Surrogate-model predictions

According to ML-estimated r²SCAN+rVV10, a trigonal Co₂AlSi₂(0001)/rock-salt KH(100) stack (remark: this method failed a lab check: work of separation) has a W_sep of 0.53 J/m².

According to ML-estimated r²SCAN+rVV10, a hexagonal Ti(0001)/monoclinic Ag₂ZnSiO₄(010) stack (remark: this method failed a lab check: work of separation) has a W_sep of 3.66 J/m².

At the ML-estimated r²SCAN+rVV10 level, a hexagonal MoN(11-20)/hexagonal WN(0001) stack shows a W_sep of 5.41 J/m².